Approximate values from a learned model for possibly hypothetical materials (not first-principles results):

According to ML-r²SCAN+rVV10 shifted to the HSE06 gap, Mg4Mn3Cd9Cl32 (P-3m1) has an Abbe number of 39.